- Co₂BaGeO₆ in No. 57: ML-r²SCAN+U energy distance to the next-lowest conduction band with the same spin orientation 0.0 eV